# Neural-network predictions for materials that may not exist

crystal  symmetry  case  theory  migration barrier [eV]
Ce2Nd2O7  Cmcm  O migration by the vacancy mechanism, charge: -2, path: the easiest  ML-r2SCAN on a learned potential's paths  0.51